Surrogate-model predictions (not calculations)

formula  symmetry  method  result
tetragonal MoTa4Se4 (110)  I4/m  ML-r2SCAN  adsorption energy of H by r2SCAN -0.01 eV
orthorhombic SnCo8V5Li3 (001)  Pmmn  ML-BEEF-vdW, on RPBE's structures  adsorption energy of S by BEEF-vdW -1.71 eV
monoclinic AuPdSr2 (001)  P2_1/m  ML-r2SCAN  adsorption energy of H by r2SCAN -0.41 eV
orthorhombic Co6MnZrMg (001)  Pmmn  ML-RPBE  adsorption energy of H by RPBE -0.51 eV